{"formula": "orthorhombic RaGeN2", "sg": "Cmce, No. 64", "xc": "ML-r2SCAN", "orientation-averaged linear expansion coefficient α(300 K) [ppm/°C]": 10}
{"formula": "monoclinic Ba3Al12S20", "sg": "Pm, No. 6", "xc": "ML-r2SCAN", "remark": "without LO-TO splitting", "ω_max(Γ) [cm-1]": 558}
{"formula": "ThAu2Cd", "sg": "Fm-3m", "xc": "ML-r2SCAN", "ħω_p (r²SCAN) [eV]": 5.7}
{"formula": "orthorhombic AsSe (arsenic monoselenide)", "sg": "Pbca, No. 61", "xc": "ML-r2SCAN", "electronic contribution to the dielectric constant from r2SCAN": 9}
{"formula": "trigonal PbSeS", "sg": "P3m1, No. 156", "xc": "ML-r²SCAN+rVV10", "direction-averaged phonon thermal conductivity of the isotopically pure crystal at 300 K from the Boltzmann transport equation with r2SCAN [W/mK]": 3.1}
{"formula": "Pmc21 InGaN2(010) [wurtzite (10-10)] on P63mc ZnO(0001)A, fit 2", "xc": "ML-r²SCAN+rVV10 with HSE06 band edges", "ΔEv (InGaN2 relative to ZnO) [eV]": 0.9}
{"formula": "BaBi on amorphous ZrO2", "xc": "ML-r2SCAN", "remark": "a learned potential made the glass", "work of separation with slabs frozen at the interface geometry [J/m2]": 1.7}
{"formula": "amorphous Bi2O3–SiO2 (34.2 mol% Bi2O3, 65.8 mol% SiO2)", "xc": "ML-r2SCAN", "remark": "a learned potential made the glass", "static dielectric constant ε0": 14}
{"formula": "monoclinic VNi2Pt7N3 (001) surface", "sg": "P2, No. 3", "xc": "ML-r2SCAN", "electron work function [eV]": 5.5}
{"formula": "CdNiS2", "sg": "Pmn21", "case": "(210) surface", "xc": "ML-r2SCAN", "surface energy σ [J/m2]": 0.5}
{"formula": "amorphous In2O3–Ga2O3–SnO2–ZnO (24.6 mol% In2O3, 20.3 mol% Ga2O3, 37.7 mol% SnO2, 17.4 mol% ZnO)", "xc": "ML-r²SCAN+rVV10", "remark": "a learned potential made the glass", "mass per unit volume [g/cm³]": 6.3}
{"formula": "cubic La6Mg23P", "sg": "Fm-3m, No. 225", "xc": "ML-r2SCAN", "bulk resistivity at room temperature [μΩ cm]": 128}
{"formula": "tetragonal BaSc4Al5 (103) surface", "sg": "P4/mmm, No. 123", "xc": "ML-r2SCAN", "electron work function [eV]": 3.4}
{"formula": "amorphous Al2O3–HfO2–SrO–ZrO2 (44.9 mol% Al2O3, 24.6 mol% HfO2, 14.5 mol% SrO, 15.9 mol% ZrO2)", "xc": "ML-r2SCAN", "remark": "a learned potential made the glass", "static dielectric constant ε0": 12}
{"formula": "orthorhombic SiAsTe2 (112) surface", "sg": "Pmmm, No. 47", "xc": "ML-r²SCAN+rVV10", "electron work function [eV]": 4.5}
{"formula": "La2YNi9", "sg": "R-3m", "xc": "ML-r2SCAN", "Drude plasma frequency [eV]": 2.5}
{"formula": "triclinic SmWZr4GeNbO16", "sg": "P1, No. 1", "xc": "ML-r2SCAN", "bulk modulus [GPa]": 145}
{"formula": "orthorhombic In2Al3As5 (110) surface", "sg": "Imm2, No. 44", "case": "from the bulk band edges", "xc": "ML-r2SCAN", "ionization potential [eV]": 5.3}
{"formula": "monoclinic Ba2Mg2In6O13", "sg": "P2/m, No. 10", "case": "aluminum atom occupying a magnesium lattice site (Al_Mg)", "xc": "ML-HSE06", "remark": "further charges may be stable", "charge-state transition level (+/0) referenced to the VBM [eV]": 3.2}
{"formula": "amorphous WO3–HfO2–Bi2O3 (48.6 mol% WO3, 35.8 mol% HfO2, 15.6 mol% Bi2O3)", "xc": "ML-r²SCAN with HSE06's shift", "remark": "a learned potential made the glass; this method failed a lab check", "estimated Tauc optical gap [eV]": 3.9}
{"formula": "cubic TiNi12In2Ga13", "sg": "F-43m, No. 216", "xc": "ML-r²SCAN+rVV10", "estimated band gap [eV]": 0.0}
{"formula": "monoclinic Co3Ca7Al4Se15", "sg": "C2/c, No. 15", "xc": "ML-r2SCAN", "electronic contribution to the dielectric constant from r2SCAN": 6.3}
{"formula": "KS2AtO8", "sg": "C2/m", "case": "interstitial K", "xc": "ML-r²SCAN with HSE06 band edges", "remark": "further charges may be stable", "charge-state transition level (+/0) referenced to the VBM [eV]": 3.0}
{"formula": "rhombohedral CdBiAsSe", "sg": "R3m, No. 160", "case": "cadmium-on-bismuth antisite defect (Cd_Bi)", "xc": "ML-r²SCAN+rVV10 with HSE06 band edges", "remark": "further charges may be stable", "charge-state transition level (0/-) referenced to the VBM [eV]": 0.0}